compound	theory	interface energy [J/m²]
TaNi2 contact on Si(001)	ML-r2SCAN meta-GGA	0.11
LaRu2 contact on InAlAs2(110)	ML-r2SCAN meta-GGA	-1.20
AuSn on H-terminated diamond(001)	ML-r2SCAN meta-GGA	0.75
VNi3 contact on Si(001), with Ge segregated at the interface	ML-r2SCAN meta-GGA	0.20
Mo3Ge contact on β-Ga2O3(100)	ML-r2SCAN meta-GGA	1.65
RhTe2 contact on InP(001)	ML-r2SCAN meta-GGA	0.63
AuIn2 contact on Si(110), with Pd segregated at the interface	ML-r2SCAN meta-GGA	0.57
Ta2Si contact on AlP(110)	ML-r2SCAN meta-GGA	1.50
ScSe contact on H-terminated diamond(111)	ML-r2SCAN meta-GGA	-0.66
NbCr2 contact on AlSb(001)	ML-r2SCAN meta-GGA	0.88
VRh contact on ZnO(000-1)	ML-r2SCAN meta-GGA	-1.24
PtGa2 contact on CdSe(0001)	ML-r2SCAN meta-GGA	0.61
ZrC on Si(001)	ML-r2SCAN meta-GGA	1.11
Sc5Si3 contact on AlSb(001)	ML-r2SCAN meta-GGA	0.33
MoRh3 contact on AlP(001)	ML-r2SCAN meta-GGA	0.47
Ni5Ga3 on H-terminated diamond(110)	ML-r2SCAN meta-GGA	0.56
Sb contact on BeTe(001)	ML-r2SCAN meta-GGA	0.68
ZrN contact on GaP(110)	ML-r2SCAN meta-GGA	1.56
ScAu on 6H-SiC(000-1)	ML-r2SCAN meta-GGA	1.49
Hf3Rh5 contact on Ge(110)	ML-r2SCAN meta-GGA	0.62
Ga contact on CdSe(000-1)	ML-r2SCAN meta-GGA	0.23
Pt5Ga3 contact on InP(001)	ML-r2SCAN meta-GGA	0.49
V3Pd contact on InGaAs2(001)	ML-r2SCAN meta-GGA	0.51
TiZn3 on Ga2AsSb(110)	ML-r2SCAN meta-GGA	0.64